Compound & Space group & System & Functional & Remark & Result \\
\hline
orthorhombic CsZn2HP2O8 & Cmce & - & ML-r2SCAN & - & predicted energy band gap 4.74 eV \\
PtCu$_4$Au & P4/mmm & - & ML-r2SCAN & - & enthalpy of formation -0.07 eV per atom \\
CoCl2·H2O & Pna21 & - & ML-r²SCAN+U+rVV10 & - & predicted energy band gap 3.30 eV \\
amorphous Mg16Sb7Te57Ga20 & - & - & ML-r²SCAN+D3 & a learned potential made the glass & predicted band gap (tail states excluded) 1.42 eV \\
Sr$_{0.48}$Al$_{0.26}$Si$_{0.22}$Y$_{0.04}$O$_{1.37}$ glass & - & - & an ML model of a learned potential & - & mass per unit volume 3.72 g/cc \\
crystalline HfAlN$_2$ gate electrode on amorphous ZrO$_2$ & - & - & ML-r2SCAN & a learned potential made the glass & unrelaxed interfacial separation energy per unit area 3.55 J/m2 \\
Ga$_3$AlAs$_4$ & P$\bar{4}$3m & migration of the Al interstitial, ion charge: 3, path: the easiest & ML-HSE06 on a learned potential's paths & - & migration barrier 1.03 eV \\
amorphous SiO2/HfO2 with an oxide layer of 75% Y and 25% Be & - & - & ML-r2SCAN & a learned potential made the glass; this method failed a lab check; the HfO2 is largely crystalline & V$_t$ shift -0.304 V \\